Task: estimate the ML-r2SCAN result for triclinic Al1 As2 Cs1 S5 [P1, no. 1].
Answer: estimated bandgap 2.31 eV

Q: What does ML-r2SCAN give for tetragonal Cu1 Rh1 Sc1 Si2 [I-4m2, no. 119]?
A: The estimated bandgap is 0.00 eV.

Task: estimate the ML-r2SCAN+rVV10 result for trigonal Nb1 P2 Ru1 [P-3m1, no. 164].
Answer: ΔHf -0.77 eV atom⁻¹

Task: estimate the ML-r2SCAN+rVV10 result for orthorhombic Cs1 Lu1 Mg1 Se3 [Cmcm, no. 63] (remark: without LO-TO splitting).
Answer: top zone-centre optical mode 326 cm^-1

Task: estimate the ML-r2SCAN result for monoclinic Hf6 N5 [C2/m, no. 12].
Answer: mean linear CTE at room temperature 6.1 ppm/°C

Task: estimate the ML-r2SCAN result for the (10-11) facet of rhombohedral As3 Cd4 Rb1 [R-3m, no. 166].
Answer: hydrogen adsorption energy calculated with the r²SCAN functional 0.42 eV

Task: estimate the ML-r2SCAN result for tetragonal Ga3 In3 Mg1 Sn3 Sr6 [I4/mmm, no. 139].
Answer: bulk modulus B 38.0 GPa

Task: estimate the ML model of a learned potential result for amorphous As19Sb22S59 (at.%).
Answer: mass per unit volume 3.58 g cm⁻³

Q: What does ML-r2SCAN and HSE06 give for tetragonal magnesium orthosilicate (Mg2SiO4) [I-42d, no. 122]?
A: The high-frequency dielectric constant is 2.47.

Task: estimate the ML-r2SCAN result for the (20-1) facet of monoclinic Ca3 Ga4 Zn2 [C2/m, no. 12].
Answer: work function φ 2.98 eV

Task: estimate the ML-r2SCAN result for tetragonal Hf2 Nb1 Pd9 [P4/mmm, no. 123].
Answer: bulk modulus B 198 GPa

Task: estimate the ML-r2SCAN with HSE06 band edges result for a La-on-Ca substitution (LaCa) in CNAS (Ca3Al3NbSi2O14) (in the growth that favours it most) (remark: further charges may be stable).
Answer: midgap formation energy -1.11 eV